{"compound": "Gd6ReO12", "space_group": "#148", "system": "(11-26) facet, from the bulk band edges", "method": "ML-r2SCAN", "electron affinity [eV]": 3.38}